Machine-learning estimates, not calculations

## theta-Al2O3, W atom occupying an Al site beside In substituting for Al
estimated HSE06 results
binding energy of the pair in charge state +2: -0.02 eV

## diamond, single Zn atom replacing C directly beside an empty C lattice site
estimated HSE06 results
binding energy (positive if they attract) (Fermi level at the conduction band's bottom): 4.84 eV

## α-Ge, Co interstitial paired with a Na atom at an interstitial site
ML-predicted HSE06 results
binding energy (Fermi level at the conduction band's bottom): 0.03 eV

## crystalline InGaZnO4, with Ga and Zn ordered in rows, Na in place of one In atom paired with a Zn atom occupying a Ga site
ML-estimated HSE06 results
binding energy of the complex formed via Na_In(0) + Zn_Ga(0) → Na_In–Zn_Ga(0): 0.34 eV

## low quartz (SiO2), Ga_Si substitution paired with a strontium atom occupying a silicon site
ML-predicted HSE06 results
binding energy of the -1 complex: 1.08 eV

## hexagonal GaN, Ta occupying one Ga site adjacent to Ga at an interstitial site
ML-predicted HSE06 results
binding energy for Ta_Ga(0) + Ga_i(+1) + e⁻ → Ta_Ga–Ga_i(0): 1.55 eV

## monoclinic HfO2 (P21/c), first-neighbour pair formed by an extra F atom between lattice sites and the As-on-O substitution
surrogate HSE06 results
energy gain upon As_O(+5) + F_i(-1) → As_O–F_i(+4): 2.61 eV

## β-Ga2O3, H at an interstitial site next to Mo on the Ga sublattice
ML-estimated HSE06 results
fixed-charge binding energy for Mo_Ga(+2) + H_i(+1) → Mo_Ga–H_i(+3): -0.72 eV

## cubic Sc2O3, nearest-neighbor pair of substitutional yttrium on the scandium sublattice and nitrogen at an oxygen site
estimated HSE06 results
binding energy for E_F pinned at mid-gap: 0.04 eV

## zinc-blende GaP (F-43m), O-on-P substitution next to K occupying one Ga site
surrogate HSE06 results
complex binding energy with E_F at the conduction band's bottom: 0.93 eV

## diamond cubic silicon (Fd-3m), complex formed by potassium at an interstitial site and vanadium at an interstitial site
ML-predicted HSE06 hybrid DFT results
complex binding energy (K_i^1+ + vanadium_i^0 -> (K_i-vanadium_i)^1+, energy released on pairing): 0.37 eV

## Si2N2O (Cmc21), O vacancy beside In substituting for Si
ML-predicted HSE06 results
binding energy (positive if they attract) (In_Si(-1) + v_O(-1) → In_Si–v_O(-2)): 0.56 eV